Machine-learning estimates, not calculations

Crystal, Case, Theory, Remark, Result
monoclinic ZrO2, one O atom in an interstitial position as a nearest neighbour of Mg at a site normally held by Zr, ML-predicted HSE06, shallow levels aren't counted, +1/0 level below the conduction band minimum 4.21 eV
wurtzite AlN, Mn on Al's site next to Zn on Al's site, estimated HSE06, shallow levels aren't counted, CBM-referenced depth of ε(0/-1) 3.75 eV